Learned estimates of DFT results for possibly hypothetical materials (not simulated directly).

We ran ML-r²SCAN on Pd8Al2Sb [C2/m, #12] and found that its G is 38.0 GPa.
We ran ML-r²SCAN on Ti3RhC2 [P-6m2, #187] and found that its G is 91 GPa.